Surrogate-model predictions for known or invented materials

orthorhombic Ca₃GeO (No. 74), La_Ca defect by ML-hybrid DFT (HSE06) (remark: further charges may be stable) -> ε(0/+1) − E_v 0.59 eV
orthorhombic CdGa₂O₄ (No. 74), V_O defect by ML-r2SCAN with HSE06 band edges (remark: further charges may be stable) -> ε(0/+1) − E_v 2.21 eV
cubic Hg₃ZnS₄ (No. 215), Hᵢ defect by ML-DD-RSH-CAM (remark: further charges may be stable) -> ε(0/+1) − E_v 1.30 eV
tetragonal Sr₁₅Be₆Zn₂Te₁₁Se₁₂ (No. 99), V_Se defect by ML-DD-RSH-CAM (remark: further charges may be stable) -> ε(0/+1) − E_v 1.89 eV
CsAuCl3 (P63/mmc), O on Cl's site by ML-r2SCAN+rVV10 with HSE06 band edges (remark: further charges may be stable) -> ε(0/+1) − E_v 0.37 eV
Ca3InGaO6 (R3m), Au on Ca's site by ML-hybrid DFT (HSE06) (remark: further charges may be stable) -> ε(0/+1) − E_v 1.24 eV
triclinic Cu₁₀Si₄Se₁₃ (No. 2), As_Si defect by ML-hybrid DFT (HSE06) (remark: further charges may be stable) -> ε(0/+1) − E_v 0.46 eV
triclinic KFeNpN₃ (No. 2), Nᵢ defect by ML-hybrid DFT (HSE06) (remark: further charges may be stable) -> ε(0/+1) − E_v 0.65 eV
Ba2CaH6 (Pnma), Ba on Ca's site by ML-r2SCAN with HSE06 band edges (remark: further charges may be stable) -> ε(0/+1) − E_v 0.62 eV
tetragonal Ra₄As₂O (No. 139), V_As defect by ML-DD-RSH-CAM (remark: further charges may be stable) -> ε(0/+1) − E_v 1.48 eV
orthorhombic NaLi₃ZrO₄ (No. 60), Oᵢ defect by ML-hybrid DFT (HSE06) (remark: further charges may be stable) -> ε(0/+1) − E_v 0.76 eV
triclinic Ag₂InAlO₄ (No. 2), V_O defect by ML-r2SCAN with HSE06 band edges (remark: further charges may be stable) -> ε(0/+1) − E_v 1.17 eV
triclinic ZnBi₆V₄O₂₀ (No. 2), Mn_V defect by ML-hybrid DFT (HSE06) (remark: further charges may be stable) -> ε(0/+1) − E_v 0.81 eV
hexagonal BN (No. 194), S_N defect by ML-PBE0 (remark: further charges may be stable) -> ε(0/+1) − E_v 4.55 eV
orthorhombic NaTi₂N₃ (No. 63), O_N defect by ML-hybrid DFT (HSE06) (remark: further charges may be stable) -> ε(0/+1) − E_v 1.69 eV
monoclinic Ag₂HgSnTe₃S (No. 8), N_Te defect by ML-hybrid DFT (HSE06) (remark: further charges may be stable) -> ε(0/+1) − E_v 0.01 eV
MgBeMo2N4 (P3m1), N vacancy by ML-hybrid DFT (HSE06) (remark: further charges may be stable) -> ε(0/+1) − E_v 0.36 eV
tetragonal Ag₄SiO₄ (No. 86), Hᵢ defect by ML-r2SCAN with HSE06 band edges (remark: further charges may be stable) -> ε(0/+1) − E_v 1.67 eV
half-Heusler TaRuSb, Pt_Sb defect by ML-r2SCAN with HSE06 band edges (remark: further charges may be stable) -> ε(0/+1) − E_v 0.50 eV
K3Ag3As2 (R-3m), Sr on Ag's site by ML-r2SCAN+rVV10 with HSE06 band edges (remark: further charges may be stable) -> ε(0/+1) − E_v 1.47 eV
rhombohedral GaAl₃O₆ (No. 148), Fe_Ga defect by ML-r2SCAN with HSE06 band edges (remark: further charges may be stable) -> ε(0/+1) − E_v 1.52 eV
tetragonal CaAu₂O₄ (No. 88), In_Ca defect by ML-DD-RSH-CAM (remark: further charges may be stable) -> ε(0/+1) − E_v 3.22 eV
rhombohedral Al₄C₃ (No. 166), Zn_Al defect by ML-hybrid DFT (HSE06) (remark: further charges may be stable) -> ε(0/+1) − E_v 0.03 eV
rhombohedral SrAu₂O₄ (No. 148), N_O defect by ML-hybrid DFT (HSE06) (remark: further charges may be stable) -> ε(0/+1) − E_v 0.25 eV
monoclinic ZnGeAsP (No. 9), Al_Zn defect by ML-r2SCAN with HSE06 band edges (remark: further charges may be stable) -> ε(0/+1) − E_v 1.58 eV
triclinic Na₃Ga(PO₄)₂ (No. 2), N_O defect by ML-r2SCAN with HSE06 band edges (remark: further charges may be stable) -> ε(0/+1) − E_v 0.98 eV
triclinic YIn₇Ga₇GeTe₂₄ (No. 2), Pd_Ga defect by ML-hybrid DFT (HSE06) (remark: further charges may be stable) -> ε(0/+1) − E_v 0.14 eV
Sr3CaMg2Si2Ge (Pnma), La on Sr's site by ML-hybrid DFT (HSE06) (remark: further charges may be stable) -> ε(0/+1) − E_v 0.43 eV
cubic BaSnO₃ (No. 221), La_Ba defect by ML-hybrid DFT (HSE06) (remark: further charges may be stable) -> ε(0/+1) − E_v 2.53 eV
rhombohedral MgCd₄S₅ (No. 160), Mn_Mg defect by ML-r2SCAN+rVV10 with HSE06 band edges (remark: further charges may be stable) -> ε(0/+1) − E_v 0.24 eV
orthorhombic Zn₃BeO₄ (No. 31), F_O defect by ML-hybrid DFT (HSE06) (remark: further charges may be stable) -> ε(0/+1) − E_v 3.48 eV
monoclinic Sr₂NbN₃ (No. 15), O_N defect by ML-hybrid DFT (HSE06) (remark: further charges may be stable) -> ε(0/+1) − E_v 2.70 eV